Machine-learning estimates, not calculations

Q: What does estimated HSE06 give for lithium in an interstitial position adjacent to a zirconium atom occupying a hafnium lattice site (Li(i)–Zr(Hf)) in polar orthorhombic hafnium oxide (space group #29)?
A: The binding energy E_b for neutral defects (isolated defects minus complex) is 0.29 eV.

Task: estimate the ML-predicted HSE06 result for As on Al's site next to a vacancy of O in alpha-Al2O3 (space group R-3c).
Answer: binding energy E_b for As(Al) (q = 0) + V(O) (q = +1) → (As(Al)-V(O)) (q = +1) (isolated defects minus complex) 1.97 eV